CaPt3Se2S2 (I4mm), (112) face by ML-r²SCAN → ionisation energy 5.3 eV
amorphous Y58Nb30Hf12 oxide by ML-r2SCAN with HSE06's shift (remark: a learned potential made the glass; this method failed a lab check) → estimated Tauc gap 4.5 eV
NbSe5 (P21/m), (10-1) surface by ML-r2SCAN+D4 → surface energy γ 0.1 J m⁻²
ZnCdSe (Zn fraction 0.5)/InAlAs (In fraction 0.625) heterostructure, (001) orientation, at the in-plane lattice constant of GaAs by ML-HSE06 + spin-orbit coupling (remark: this method failed a lab check) → barrier height for electrons going from the first layer to the second layer 0.3 eV
Cs2TiTe3 (C2/m) by ML-r2SCAN+rVV10 → effective mass (holes) 1.4 m0
NaLa12Sn2VO24 (R3), (21-31) face by ML-r²SCAN → surface energy γ 0.8 J m⁻²
ScP (P6_3mc), Sc(P) defect by ML-r2SCAN+rVV10 with HSE06 band edges (remark: further charges may be stable) → (0/−1) defect level above the top of the valence band 1.0 eV
Na2PdH6 (Pmmn) by ML-r²SCAN → electron effective mass m* 0.5 m0
Bi12PdO20 (I23) by ML-r²SCAN → electron effective mass m* 2.5 m0
KAu31S16 (R-3m), V(Au)⁰ defect, Au-rich regime by ML-r²SCAN → formation enthalpy 0.8 eV
PbSnTe3 (Pnma) by ML-r²SCAN → room-temperature resistivity 132 μΩ cm
Ir2Hf3Mo4 (P-3m1) by ML-r²SCAN → ħω_p 3.9 eV
Hf2Si on Ga2AsP (110) by ML-r²SCAN → interfacial energy γ 0.7 J m⁻²
Ca8As2S5 (C2/m) by ML-r²SCAN → B_0 50 GPa
amorphous In36Al34Sn16Si14 oxide by ML-r2SCAN+rVV10 (remark: a learned potential made the glass) → elastic modulus 116 GPa
PbV2O4F2 (Pnma) by ML-r2SCAN+U and HSE06 → total (electronic + ionic) dielectric constant 20